Machine-learning estimates, not calculations

Task: estimate the ML-estimated r2SCAN+rVV10 result for Nb2B3 (010) with an Ir (111) overlayer.
Answer: W_sep 5.42 J m⁻²

Task: estimate the ML-estimated r2SCAN+rVV10 result for Ti (0001) with a Co2MnSi (111) overlayer.
Answer: W_sep 5.17 J m⁻²

Task: estimate the ML-estimated r2SCAN+rVV10 result for Ti (10-11) with a Ta2N (10-10) overlayer.
Answer: W_sep 4.9 J m⁻²

Q: What does ML-estimated r2SCAN+rVV10 give for SnS (100) with a Cr (110) overlayer (remark: this method failed a lab check: work of separation)?
A: The W_sep is 2.12 J m⁻².

Q: What does ML-estimated r2SCAN+rVV10 give for Cr (110) with a Rh2P (110) overlayer?
A: The W_sep is 4.22 J m⁻².

Q: What does ML-estimated r2SCAN+rVV10 give for RuO2 (100) with a ZrMo2 (110) overlayer?
A: The W_sep is 5.74 J m⁻².

Task: estimate the ML-estimated r2SCAN+rVV10 result for BaNiF6 (10-10) with a Cd2GeAs4 (001) overlayer.
Answer: W_sep 0.87 J m⁻²

Q: What does ML-estimated r2SCAN+rVV10 give for Pm-3m TbHg(100) on I41/amd YSi2(103)?
A: The W_sep is 2.44 J m⁻².

Q: What does ML-estimated r2SCAN+rVV10 give for V3Ge (100) with a WSi2 (101) overlayer?
A: The W_sep is 4.03 J m⁻².

Q: What does ML-estimated r2SCAN+rVV10 give for Co2FeAl (111) with a Co2MnSi (111) overlayer?
A: The W_sep is 6.24 J m⁻².

Q: What does ML-estimated r2SCAN+rVV10 give for Rh (001) on top of C49-type TiSi2 (001) (remark: this method has passed no lab check, and failed one on pairs that react)?
A: The W_sep is 5.2 J m⁻².

Task: estimate the ML-estimated r2SCAN+rVV10 result for Cu3Au (111) with a bcc W (110) overlayer.
Answer: W_sep 4 J m⁻²